Machine-learning estimates, not calculations

| Formula | Theory | Remark | Result |
|---|---|---|---|
| silver aluminum sulfide (110) [I-42d] with a neodymium(0001) [P6_3/mmc] overlayer | ML-predicted r2SCAN+rVV10 | this method failed a lab check: work of separation | ideal work of separation (W_sep) 1.8 J/m^2 |
| interface between potassium(110) and magnesium carbonate (10−14) | ML-predicted r2SCAN+rVV10 | this method failed a lab check: a work of adhesion's change between two substrates | separation work 0.5 J/m^2 |
| TiPtGe(100) [F-43m] with a calcium(100) [Fm-3m] overlayer | ML-predicted r2SCAN+rVV10 | this method failed a lab check: work of separation | ideal work of separation (W_sep) 2.2 J/m^2 |
| molybdenum phosphide (10-10) [P-6m2] with a Ti3B4(001) [Immm] overlayer | ML-predicted r2SCAN+rVV10 | - | ideal work of separation (W_sep) 4.3 J/m^2 |
| scandium monoselenide (100) [Fm-3m] with a nickel monoboride (111) [Cmcm] overlayer | ML-predicted r2SCAN+rVV10 | - | ideal work of separation (W_sep) 1.8 J/m^2 |
| Ga4GeO8(001) [C2/m] with a titanium aluminum carbide 312 (0001) [P6_3/mmc] overlayer | ML-predicted r2SCAN+rVV10 | this method failed a lab check: work of separation | ideal work of separation (W_sep) 4.2 J/m^2 |
| CaZnF4(101) [I4_1/a] with a titanium(0001) [P6_3/mmc] overlayer | ML-predicted r2SCAN+rVV10 | this method failed a lab check: work of separation | ideal work of separation (W_sep) 2.8 J/m^2 |
| Nb5Ge3(101) [I4/mcm] with a cobalt disilicide (110) [Fm-3m] overlayer | ML-predicted r2SCAN+rVV10 | - | ideal work of separation (W_sep) 3.8 J/m^2 |
| zinc diselenide (100) [Pa-3] with a trinickel phosphide (100) [I-4] overlayer | ML-predicted r2SCAN+rVV10 | this method failed a lab check: work of separation | ideal work of separation (W_sep) 1.7 J/m^2 |
| I4/mmm Pt2Si(112) on Pm-3m TbZn(110) | ML-predicted r2SCAN+rVV10 | - | ideal work of separation (W_sep) 3.3 J/m^2 |
| platinum silicide (100) [Pnma] with a palladium diarsenide (100) [Pa-3] overlayer | ML-predicted r2SCAN+rVV10 | - | ideal work of separation (W_sep) 2.1 J/m^2 |
| KInTe2(100) [I4/mcm] with a palladium monogermanide (101) [Pnma] overlayer | ML-predicted r2SCAN+rVV10 | this method failed a lab check: work of separation | ideal work of separation (W_sep) 0.9 J/m^2 |
| lithium sulfide (110) [Fm-3m] with a copper indium diselenide (110) [I-42d] overlayer | ML-predicted r2SCAN+rVV10 | - | ideal work of separation (W_sep) 1 J/m^2 |
| Fm-3m Rh(100) on Fm-3m CaF2(111) | ML-predicted r2SCAN+rVV10 | this method failed a lab check: work of separation | ideal work of separation (W_sep) 0.5 J/m^2 |
| Sc3InN(100) [Pm-3m] with a beryllium(10-10) [P6_3/mmc] overlayer | ML-predicted r2SCAN+rVV10 | - | ideal work of separation (W_sep) 2.6 J/m^2 |
| Im-3m Mo(100) on Fd-3m LaRu2(111) | ML-predicted r2SCAN+rVV10 | - | ideal work of separation (W_sep) 3.6 J/m^2 |